Surrogate-model predictions

1. baddeleyite-type hafnium oxide, N-vacancy pair (N<sub>O</sub>–V<sub>Hf</sub>): ML-hybrid DFT (HSE06) (remark: shallow levels aren't counted) (3−/5−) level relative to the valence band maximum 3.26 eV